Rough figures, taken from calculations and perturbed at random

- silicon, sulfur at a silicon site next to a N_i interstitial: approximate HSE06 pair binding energy (S_Si(+1) + N_i(0) → S_Si–N_i(+1)) 2.25 eV
- GaSb, Ti_Ga–V_Ga complex, q = -2, zinc-blende: approximate HSE06 migration energy (in all three dimensions) 2.27 eV
- hexagonal GaN, C on the Ga sublattice and one C atom in place of a host Ga atom side by side: approximate HSE06 defect-pair binding energy for C_Ga(+1) + C_Ga(+1) → C_Ga–C_Ga(+2) 0.6 eV
- GeO2, diffusing Ru interstitials carrying total charge +1, α-quartz, unpaired electrons: 3: approximate r2SCAN rate-limiting migration barrier (along [0 0 1]) 0.47 eV
- monoclinic HfO2, S in place of one O atom paired with interstitial Cu: approximate HSE06 (remark: a level of S_O–Cu_i may be missing) binding energy with pair and constituents neutral 1.23 eV
- 4H-SiC, missing silicon atom: approximate HSE06 (remark: v_Si can rearrange into a lower defect) thermodynamic charge transition level (-1/-2) from the valence band 2.04 eV
- alpha-Al2O3 in R-3c, 1NN complex of substitutional Ca on the Al site with substitutional Ca on the Al site: approximate HSE06 energy gain upon Ca_Al(0) + Ca_Al(0) → Ca_Al–Ca_Al(0) 1.15 eV
- monoclinic ZrO2, substitutional Sr on the Zr sublattice next to a H interstitial: approximate HSE06 -1/-3 level, VBM-referenced 4.1 eV
- zinc-blende InP in F-43m, Zn at a site normally held by In and the Si_In substitutional defect side by side: approximate HSE06 binding energy (positive if they attract) (Fermi level at the valence band's top) 0.25 eV
- zinc-blende CdTe, Be atom at an interstitial site [+2]: approximate HSE06 diffusion barrier (in all three dimensions) 0.88 eV
- hexagonal La2O3 in P-3m1, Y substituting for La next to Y substituting for La: approximate HSE06 0/-1 level, VBM-referenced 5.51 eV
- zinc-blende BAs, mobile interstitial Al [+1]: approximate HSE06 (remark: In r2SCAN a form with the displaced host atom further from the guest, or the host further rearranged, lies up to 0.7 eV below the lowest compact form) migration barrier (in all three dimensions) 0.83 eV